# Surrogate-model predictions for possibly hypothetical materials (not simulated directly)

VMn2P3 (#35)
functional: ML-DFT (r2SCAN)
lowest plasma frequency ω_p: 1.4 eV